{"compound": "Al2Hf3Si2O13", "space_group": "P312", "system": "(0001) face", "method": "ML-DFT-r2SCAN", "VBM depth below vacuum [eV]": 7.68}
{"compound": "Cs2VAsO6", "space_group": "Fm-3m", "system": "(211) face", "method": "ML-DFT-r2SCAN", "VBM depth below vacuum [eV]": 5.04}
{"compound": "Zn2GaSbN4", "space_group": "Pm", "system": "(021) surface", "method": "ML-DFT-r2SCAN", "VBM depth below vacuum [eV]": 5.37}
{"compound": "CsTbSiS4", "space_group": "P212121", "system": "(012) face", "method": "ML-r2SCAN+rVV10", "remark": "4f levels left out", "VBM depth below vacuum [eV]": 5.11}
{"compound": "Be5V2O10", "space_group": "P-1", "system": "(001) surface", "method": "ML-r2SCAN+U+rVV10", "VBM depth below vacuum [eV]": 7.68}
{"compound": "sodium calcium bismuth oxide Na3Ca2BiO6", "space_group": "Fddd", "system": "(111) face", "method": "ML-DFT-r2SCAN", "VBM depth below vacuum [eV]": 4.30}
{"compound": "LuHO", "space_group": "R-3m", "system": "(0001) surface", "method": "ML-DFT-r2SCAN", "VBM depth below vacuum [eV]": 5.93}
{"compound": "gallium aluminum nitride GaAl2N3", "space_group": "Cmc21", "system": "(110) face", "method": "ML-DFT-r2SCAN", "VBM depth below vacuum [eV]": 6.07}
{"compound": "Ti2GeO6", "space_group": "I4/m", "system": "(130) face", "method": "ML-DFT-r2SCAN", "VBM depth below vacuum [eV]": 7.65}
{"compound": "Cd2In2Te5", "space_group": "C2", "system": "(001) surface", "method": "ML-r2SCAN+rVV10", "VBM depth below vacuum [eV]": 5.43}
{"compound": "SiHCl", "space_group": "Cmcm", "system": "(120) face", "method": "ML-r2SCAN+rVV10", "VBM depth below vacuum [eV]": 6.00}
{"compound": "Nb2VSb3Se15", "space_group": "C2/c", "system": "(111) face", "method": "ML-DFT-r2SCAN", "VBM depth below vacuum [eV]": 5.23}